MgTe₂ (Pa-3, #205) by ML-HSEsol (remark: without LO-TO splitting) => maximum zone-center phonon frequency (no LO-TO splitting) 227 1/cm
KZnPO₄·H₂O (Pna2₁, #33) by ML-r2SCANh (remark: without LO-TO splitting) => maximum zone-center phonon frequency (no LO-TO splitting) 3553 1/cm
AgNdO₂ (P2₁2₁2, #18) by ML-r2SCAN+U (remark: without LO-TO splitting) => maximum zone-center phonon frequency (no LO-TO splitting) 578 1/cm
Ba₃S₄Sn (R3m, #160) by ML-HSE (remark: without LO-TO splitting) => maximum zone-center phonon frequency (no LO-TO splitting) 263 1/cm
GeLi₂O₄Sr (Pmn2₁, #31) by ML-r2SCANh (remark: without LO-TO splitting) => maximum zone-center phonon frequency (no LO-TO splitting) 786 1/cm
Ba2H3F (Pmc21) by ML-r²SCAN (remark: without LO-TO splitting) => maximum zone-center phonon frequency (no LO-TO splitting) 932 1/cm
InNb(PO4)2 (P4/n) by ML-r²SCAN (remark: without LO-TO splitting) => maximum zone-center phonon frequency (no LO-TO splitting) 1226 1/cm
Cu2CaSiO5 (C2/m) by ML-r2SCAN+U (remark: without LO-TO splitting) => maximum zone-center phonon frequency (no LO-TO splitting) 981 1/cm
KN₃O₆P₄ (P6/mmm, #191) by ML-r²SCAN (remark: without LO-TO splitting) => maximum zone-center phonon frequency (no LO-TO splitting) 1416 1/cm
Be₃Li₂Mg₉Mo₃S₁₆ (P2₁, #4) by ML-r2SCANh (remark: without LO-TO splitting) => maximum zone-center phonon frequency (no LO-TO splitting) 578 1/cm
PtS2O6F2 (P-3) by ML-r2SCAN+rVV10 (remark: without LO-TO splitting) => maximum zone-center phonon frequency (no LO-TO splitting) 1249 1/cm
Ba2MnMoO6 (Fm-3m) by ML-r²SCAN (remark: without LO-TO splitting) => maximum zone-center phonon frequency (no LO-TO splitting) 772 1/cm
CoO₂₄P₆W₃ (R3, #146) by ML-r2SCAN+U (remark: without LO-TO splitting) => maximum zone-center phonon frequency (no LO-TO splitting) 1288 1/cm
BiCr₂GdO₆ (P2/m, #10) by ML-r²SCAN (remark: without LO-TO splitting) => maximum zone-center phonon frequency (no LO-TO splitting) 686 1/cm
GaInPd₄ (Pnma, #62) by ML-r²SCAN (remark: without LO-TO splitting) => maximum zone-center phonon frequency (no LO-TO splitting) 232 1/cm
Cu2MgIn (Fm-3m) by ML-r²SCAN (remark: without LO-TO splitting) => maximum zone-center phonon frequency (no LO-TO splitting) 234 1/cm